Predictions of a model fitted to DFT for materials that may not exist:

With ML-r2SCAN+rVV10, we obtain for triclinic H$_8$C$_{12}$NOF$_3$ (#1) an effective mass of holes of 7.6 mₑ.

Calculations on tetragonal Ba$_3$Lu$_2$O$_5$F$_2$ (#139) with ML-r2SCAN+U yield an effective mass of holes of 1.59 mₑ.

Calculations on CrPb7I12 (R-3) with ML-r2SCAN+rVV10 yield an effective mass of holes of 3.4 mₑ.

With ML-r2SCAN+rVV10, without spin-orbit coupling, averaged at 300 K, over all directions, we obtain for monoclinic AgCsRbSe4Ta (#15) an average hole effective mass of 1.82 mₑ.

Calculations on orthorhombic Mg$_{14}$ZnBeO$_{16}$ (#47) with ML-r2SCAN+U yield an effective mass of holes of 1.65 mₑ.

Calculations on SnSiF6 (R-3) with ML-r2SCAN yield an effective mass of holes of 3.07 mₑ.

Calculations on monoclinic Eu$_3$CuGe$_6$I$_{22}$ (#12) with ML-r2SCAN+rVV10 yield an effective mass of holes of 12.4 mₑ.

With ML-r2SCAN, we obtain for orthorhombic RbTlSbF$_5$ (#63) an effective mass of holes of 4.7 mₑ.

With ML-r2SCAN, we obtain for trigonal Si$_4$C$_4$HF (#156) an effective mass of holes of 1.31 mₑ.

Calculations on triclinic Tc$_2$Hg$_3$Ru$_3$C$_2$Cl$_{32}$ (#2) with ML-r2SCAN+rVV10 yield an effective mass of holes of 15.4 mₑ.

With ML-r2SCAN, we obtain for tetragonal CsNa$_2$TcO$_4$ (#121) an effective mass of holes of 9.0 mₑ.

Calculations on monoclinic SrMg$_8$In$_2$S$_7$O$_{33}$ (#15) with ML-r2SCAN yield an effective mass of holes of 14.3 mₑ.

Calculations on tetragonal NaLi$_2$VCl$_8$ (#85) with ML-r2SCAN+rVV10 yield an effective mass of holes of 2.80 mₑ.

Calculations on orthorhombic Tm$_2$YSbO$_7$ (#74) with ML-r2SCAN yield an effective mass of holes of 1.30 mₑ.

With ML-HSE06 with spin-orbit coupling where it matters, averaged at 300 K, over all directions, we obtain for cubic K$_3$In$_{12}$AgSb$_8$Se$_8$ (#216) a direction-averaged hole mass from HSE06 of 0.55 mₑ.

Calculations on Ga3BC3 (P21/m) with ML-r2SCAN yield an effective mass of holes of 0.68 mₑ.